Predictions of a model fitted to DFT for known or invented materials (not calculations).

Rh2CoAl2ScO9 [P-1, No. 2] | ML-r2SCAN | electron Fröhlich coupling constant 2.25
Co28FeV7Ca4 [P2_1/c, No. 14] | ML-r2SCAN | Young's modulus E 141 GPa
GaFeMg3N4 [Cc, No. 9] | ML-r2SCAN | predicted Eg^dir 1.21 eV
amorphous Fe71B18Co4Hf7 | ML-r2SCAN (remark: a learned potential made the glass) | mean coordination number 12.2
CrCaLi3N3 [R-3, No. 148] | ML-r2SCAN | zone-center wavenumber νLO of the highest longitudinal mode 831 cm-1
MgAtBr [C2/m, No. 12] | ML-r2SCAN with spin–orbit coupling | r2SCAN+SOC band gap 2.66 eV
In5Y4Ba [P4/mmm, No. 123] | ML-r2SCAN | elastic stiffness constant C66 45.4 GPa
Nb(SbI6)I4 [P-1] | ML-r2SCAN+rVV10 shifted to the HSE06 gap | theoretical maximum power conversion efficiency of a 0.5 μm thick solar cell from direct absorption 26.9 %
Ba6Sc12Ni2PtRh15 [Immm] | ML-r2SCAN | T_vis of a 10 nm film 34.3 %
Mg2NaIO6 [P2_1/c, No. 14] | ML-r2SCAN | electronic band gap at the r2SCAN level without SOC 3.40 eV
trigonal SnSe2(0001) covered by chalcopyrite AgAlTe2(101) | ML-r2SCAN+rVV10 | interface dipole -0.27 eV
MgZn2Ir6S12 [P21/c] | ML-r2SCAN | energy separation between the two highest valence bands 0.024 eV